Estimated by a model fitted to DFT

We ran ML-predicted r2SCAN+rVV10 on the interface between Ta(110) and HfGeO₄(001) (scheelite structure) (remark: this method failed a lab check: a work of adhesion's change between two substrates) and found that its work of separation is 3.26 J/m².

We ran ML-predicted r2SCAN+rVV10 on the interface between Pd(111) and Ta₂O₅(110) (B-type pentoxide structure) (remark: this method failed a lab check: a work of adhesion's change between two substrates) and found that its work of separation is 1.26 J/m².

When a film of Y₃Ge₅(001) [Fdd2] on BaZrN₂(001) [P4/nmm] is calculated with ML-predicted r2SCAN+rVV10 (remark: this method failed a lab check: work of separation), the work of separation is 0.85 J/m².

We ran ML-predicted r2SCAN+rVV10 on a film of VB₂(101̄1) [P6/mmm] on Pt₂Si(112) [I4/mmm] and found that its work of separation is 2.72 J/m².

When Cmcm SrSn(010) on P21/m Nb2Se3(10-1) is calculated with ML-predicted r2SCAN+rVV10, the work of separation is 0.96 J/m².

We ran ML-predicted r2SCAN+rVV10 on a film of Co₂MnSi(211) [Fm3̄m] on Sn(100) [I4₁/amd] and found that its work of separation is 2.29 J/m².

We ran ML-predicted r2SCAN+rVV10 on Pm-3m MgAu(111) on R-3m RbLuS2(10-14) (remark: this method failed a lab check: work of separation) and found that its work of separation is 0.75 J/m².

When a film of NiAs(101̄0) [P6₃/mmc] on HoMg(100) [Pm3̄m] is calculated with ML-predicted r2SCAN+rVV10, the work of separation is 3.48 J/m².

We ran ML-predicted r2SCAN+rVV10 on a film of TaN(100) [Fm3̄m] on V₃S(110) [I4̄2m] and found that its work of separation is 3.96 J/m².

We ran ML-predicted r2SCAN+rVV10 on a film of B₁₃C₂(0001) [R3̄m] on Si₂CN₄(100) [Aea2] (remark: this method failed a lab check: work of separation) and found that its work of separation is 2.64 J/m².

We ran ML-predicted r2SCAN+rVV10 on a film of Bi₂Ru₂O₇(111) [Fd3̄m] on SrV₂O₆(100) [Pnma] (remark: this method failed a lab check: work of separation) and found that its work of separation is 0.8 J/m².

When Zr(0001) on Al-ended Ti2AlN(0001) (211 MAX structure) is calculated with ML-predicted r2SCAN+rVV10 (remark: this method has passed no lab check, and failed one on pairs that react), the work of separation is 3.41 J/m².

We ran ML-predicted r2SCAN+rVV10 on a film of Fe₂B(001) [I4/mcm] on YH₂(110) [Fm3̄m] and found that its work of separation is 2.57 J/m².

We ran ML-predicted r2SCAN+rVV10 on a film of Fe(110) [Im3̄m] on GdScO₃(001) [Pnma] (remark: this method failed a lab check: work of separation) and found that its work of separation is 2.17 J/m².

We ran ML-predicted r2SCAN+rVV10 on a film of PtTe₂(0001) [P3̄m1] on SrAu₂O₄(100) [I4₁/a] (remark: this method failed a lab check: work of separation) and found that its work of separation is 1.19 J/m².

We ran ML-predicted r2SCAN+rVV10 on F-43m CdSe(110) on Fm-3m ZrO2(110) and found that its work of separation is 0.75 J/m².

We ran ML-predicted r2SCAN+rVV10 on a film of Nb₃Al₂C(100) [P4₁32] on BaPd(010) [Cmcm] and found that its work of separation is 1.75 J/m².

We ran ML-predicted r2SCAN+rVV10 on the interface between K(110) and Bi₂O₃(010) (bismite structure) (remark: this method failed a lab check: a work of adhesion's change between two substrates) and found that its work of separation is 0.7 J/m².

We ran ML-predicted r2SCAN+rVV10 on a film of Co₂FeAl(110) [Fm3̄m] on Mg₃Sb₂(0001) [P3̄m1] (remark: this method failed a lab check: work of separation) and found that its work of separation is 1.66 J/m².

We ran ML-predicted r2SCAN+rVV10 on the interface between CuPd(110) and SiC(112̄0) (4H structure) (remark: this method failed its lab check) and found that its work of separation is 3.08 J/m².

We ran ML-predicted r2SCAN+rVV10 on a film of SrZrO₃(110) [Pm3̄m] on BaPdS₂(110) [Cmcm] and found that its work of separation is 0.81 J/m².

We ran ML-predicted r2SCAN+rVV10 on a film of Sn(110) [I4₁/amd] on SrTe(100) [Fm3̄m] (remark: this method failed a lab check: work of separation) and found that its work of separation is 0.46 J/m².

We ran ML-predicted r2SCAN+rVV10 on a film of Pd(111) [Fm3̄m] on TaSi₂(101̄1) [P6₄22] and found that its work of separation is 4.33 J/m².

We ran ML-predicted r2SCAN+rVV10 on a film of BaPd(010) [Cmcm] on ZnTe(110) [F4̄3m] (remark: this method failed a lab check: work of separation) and found that its work of separation is 0.81 J/m².